- Sc6Mg2Fe [Amm2]: ML-r2SCAN ρ_0 × λ 31.0 ×10⁻¹⁶ Ω m²